Estimated by a model fitted to DFT

HfSiO4 (I41/amd), nearest-neighbour configuration of As at a site normally held by O and substitutional Fe on the Hf site by surrogate HSE06 => binding energy (positive if they attract) (Fermi level at mid-gap) 0.9 eV
monoclinic HfO2, Na-on-Hf substitution in the first coordination shell of the Li_Hf substitutional defect by estimated HSE06 => association energy for Li_Hf(-1) + Na_Hf(-1) → Li_Hf–Na_Hf(-2) 1.28 eV
wurtzite AlN (P63mc), Ti-on-Al substitution in the first coordination shell of Nb at a site normally held by Al by surrogate HSE06 => complex binding energy for total charge +2 -0.23 eV
β-Si3N4, complex of a Mg_Si substitution and substitutional Y on the Si sublattice by ML-HSE06 => association energy for Mg_Si(-1) + Y_Si(-1) → Mg_Si–Y_Si(-2) -0.07 eV
α-quartz SiO2, Be_i interstitial beside Re substituting for Si by estimated HSE06 => complex binding energy for total charge +2 0.58 eV
diamond cubic Si (Fd-3m), interstitial C next to interstitial Ni by estimated HSE06 => binding energy (positive if they attract) (C_i(0) + Ni_i(0) → C_i–Ni_i(0)) 0.88 eV
sinoite (Si2N2O), Zr_Si substitution next to a Na atom at an interstitial site by ML-estimated HSE06 => binding energy, neutral complex from neutral partners 1.48 eV
GaAs, complex formed by a vanadium interstitial defect and a silver atom occupying a gallium lattice site by surrogate HSE06 => binding energy for (Ag_Ga-vanadium_i)^{×} from Ag_Ga′ + vanadium_i^{•} (energy released on pairing) 1.3 eV
wurtzite GaN, C_N-Mn_i pair by ML-estimated HSE06 => binding energy of the pair in charge state -1 0.32 eV
diamond, substitutional platinum on the carbon sublattice paired with a lithium interstitial by estimated HSE06 => binding energy (positive if they attract) (Pt_C(0) + Li_i(+1) → Pt_C–Li_i(+1)) 1.58 eV
bixbyite Y2O3, As_Y-V_Y complex by surrogate HSE06 => binding energy (positive if they attract) (As_Y(0) + v_Y(-3) → As_Y–v_Y(-3)) 0.52 eV
HfZrO4 (Pc), nearest-neighbour pair of As occupying one Hf site and N on the O sublattice, an ordered alloy by ML-predicted HSE06 => binding energy of the complex formed via As_Hf(+1) + N_O(+3) → As_Hf–N_O(+4) 1.11 eV